| crystal | space group | method | remark | result |
|---|---|---|---|---|
| orthorhombic Na2PdSe2(010) slab | Cmc21 | ML-DFT (r2SCAN) | - | ionization potential 3.84 eV |
| Ti25Zn3Hg2Bi10 | Cm | ML-DFT (r2SCAN) | - | compression modulus 101 GPa |
| HgTe/InSb heterojunction, coherently strained to (110)-oriented In0.75Al0.25Sb | - | ML-HSE06 + SOC | this method failed a lab check | conduction band offset ΔE_c (positive if lower in HgTe) 0.37 eV |
| Ba2YBi3Te8 | Imm2 | ML-r2SCAN+rVV10 | without LO-TO splitting | highest optical phonon frequency at Γ 159 cm-1 |